formula	symmetry	case	method	remark	result
GaAs–GaAs1−xPx (x = 0.5625) heterointerface (substrate: InAs(001))	-	-	ML-HSE06 with spin–orbit coupling	this method failed a lab check	CBO (GaAs0.4375P0.5625 − GaAs) 0.21 eV
Cd2MnSe4Sn	I-4, no. 82	-	ML-r²SCAN	without LO-TO splitting	highest optical phonon frequency at Γ 199 cm⁻¹
film of La2Si2O7(011) (P21/c) on MgTe(11-20) (P63mc)	-	-	ML-r2SCAN+rVV10	this method failed a lab check	W_sep 0.86 J/m^2
amorphous Ta2O5–B2O3 (86 mol% Ta2O5, 14 mol% B2O3)	-	-	ML-r²SCAN	a learned potential made the glass	static dielectric constant ε0 16.9
P6/mmm VB2(10-12) on Pnma LaGaO3(110)	-	-	ML-r2SCAN+rVV10 with HSE06 band edges	this method failed a lab check	Ec − EF at the interface 1.96 eV
calcium molybdenum oxide	C2/c, no. 15	-	ML-r²SCAN	-	optical dielectric constant 3.85
ClCs6La21S34	C2/m, no. 12	-	ML-r2SCAN+rVV10	-	E_form -2.35 eV atom⁻¹
elemental silver	P63/mmc, no. 194	single tungsten impurity atom	ML-r²SCAN	-	heat of solution with respect to the pure elemental solute 3.33 eV
ordered Ta0.5Nb0.5S2ClO8	Cmce, no. 64	-	ML-r²SCAN	-	electron effective mass 3.8 m₀
I-42d ZnSnP2(110) on P21/c La2SiO5(10-1)	-	-	ML-r2SCAN+rVV10	this method failed a lab check	W_sep 0.91 J/m^2
amorphous SiO2/HfO2 with an oxide layer of 75% Sm and 25% Be	-	-	ML-r²SCAN	a learned potential made the glass; this method failed a lab check; the HfO2 is largely crystalline	shift in threshold voltage -0.399 V
Li2S4TaTl	I-42m, no. 121	-	ML-r²SCAN	-	average linear thermal expansivity at T = 300 K 21.3 ppm/°C